Estimates, from a fitted model

# ML-estimated bulk modulus K [GPa]; ML-estimated thermal conductivity κ [W/(cm K)]; ML-estimated indentation hardness [gigapascals]; ML-estimated Debye temperature [kelvin]; ML-estimated volume per atom [Å³]
TaGe: 185 0.13 7.3 323 16.71
Y$_{0.95}$Sc$_{0.05}$H$_{1.9}$: 82 0.37 3.67 494 11.84
Co$_{2}$LuO$_{4}$: 187 0.058 11.3 425 10.89
Yb2VO5: 150 0.027 9.0 408 12.39
ZnNa$_{2}$BaP$_{2}$O$_{8}$: 67 0.017 4.17 430 12.58
P6322 AlIn3S6: 64 0.013 3.25 277 22.1
Zr$_{2}$Ho$_{2}$O$_{7}$: 169 0.019 12.6 516 13.05
Zr$_{2}$O$_{3}$: 182 0.09 12.4 541 12.23